For the model, AlH₅CN₂Cl₃ gets an ML-estimated electron affinity of 2.26 electron volts.